Estimates, from a fitted model

Columns: ML-estimated dielectric constant ε_∞; ML-estimated zero-frequency dielectric constant; ML-estimated modulus of rigidity [GPa]
CoSi3N0.06P2.94, 15.9 20.3 89
BBr12Sb3, 4.59 10.1 5.3
CoEu2MnO8Y, 5.9 19.0 76
B0.006Al0.114Ga0.38In0.5P, 9.0 11.8 41.1
GeZn2, 17.8 21.8 36.2
GdLa15S24, 6.8 19.7 33.9
La3Li6N5, 6.7 30.5 51
FeMo2RbSe8, 7.8 10.7 10.6
S7Sn1.4Ge0.6, 5.6 9.1 10.4
Pb0.6Sn0.4Se, 27.2 287 26.6
Lu0.97Sm0.03AsO4, 3.29 9.3 63
O4PrTa, 4.56 21.6 71
CuGeTe2, 14.7 14.7 19.9
Sb1.8Bi0.2S3 (Pnma), 12.5 84 17.0
Gd2O11Zr4, 4.54 24.3 84
CaLa2N6Nb2, 9.1 60 80
BaO3, 3.07 10.8 25.0
C2CuN2O2, 3.32 4.63 9.7
Sn0.0168Al0.2632In0.04Ga0.68N, 4.86 10.1 108
NiBr, 5.7 7.6 13.5
Al0.64In0.078Tl0.052Ga0.23N, 4.69 10.7 107
Cr0.184Fe0.736O, 5.7 18.0 59
AsLaOSr, 7.2 21.5 35.9
B3Gd5O12, 3.62 13.0 60